| Formula | Space group | Functional | Remark | Result |
|---|---|---|---|---|
| La2Au5Fe5 | Amm2 | ML-DFT (r2SCAN) | - | ωp 2.70 eV |
| Br1 H2 Lu1 O2 | P21/m | ML-optB86b-vdW | - | estimated energy gap 3.82 eV |
| I1 N1 Te1 | R3m | ML-HSE06+D3 | - | electronic contribution to the dielectric constant 9.5 |
| Al2O3–ZrO2–La2O3–TiO2 glass (20 mol% Al2O3, 38.6 mol% ZrO2, 17.9 mol% La2O3, 23.4 mol% TiO2) | - | ML-r²SCAN+rVV10 | a learned potential made the glass | volumetric mass density 4.93 g/cm³ |